MgHfRuIr in #216
functional: ML-r2SCAN meta-GGA
plasma energy: 6.05 eV

Mg3Rh2P2 in Pbcm
functional: ML-r2SCAN meta-GGA
plasma energy: 2.54 eV